Surrogate-model predictions

ML-r2SCAN+rVV10 run on P63/mmc Nd(0001) on Fm-3m HfN(100) finished: work of separation = 1.89 J/m²
ML-r2SCAN+rVV10 run on Pm-3m LuMg(100) on P6/mmm BaAg5(10-10) finished: work of separation = 2.63 J/m²
ML-r2SCAN+rVV10 run on orthorhombic CaH2(001) with a tetragonal YPO4(100) overlayer finished: work of separation = 1.3 J/m²
ML-r2SCAN+rVV10 run on cubic Li2Te(111) with an orthorhombic Bi2GeO5(100) overlayer finished: work of separation = 0.74 J/m²
ML-r2SCAN+rVV10 run on Pm-3m ZrRh3(111) on Fd-3m LaRh2(111) finished: work of separation = 3.69 J/m²
ML-r2SCAN+rVV10 run on Pm-3m NbIr3(100) on Pnma PtGe(001) finished: work of separation = 3.71 J/m²
ML-r2SCAN+rVV10 run on I-42d AgAlTe2(110) on F-43m ScNiBi(110) finished: work of separation = 1.53 J/m²
ML-r2SCAN+rVV10 run on cubic RbGeI3(110) with a sulvanite-type Cu3TaTe4(110) overlayer finished: work of separation = 0.57 J/m²
ML-r2SCAN+rVV10 run on cubic ZnSe(100) with a cubic AuZn(110) overlayer (remark: this method failed a lab check: work of separation) finished: work of separation = 1.01 J/m²
ML-r2SCAN+rVV10 run on tetragonal TiAl(101) with a hexagonal BaAg5(11-21) overlayer finished: work of separation = 2.13 J/m²
ML-r2SCAN+rVV10 run on cubic LuPd(100) with a D022 NbGa3(101) overlayer finished: work of separation = 3.06 J/m²
ML-r2SCAN+rVV10 run on cubic CuBr(110) with a fcc Al(110) overlayer (remark: this method failed a lab check: work of separation) finished: work of separation = 1 J/m²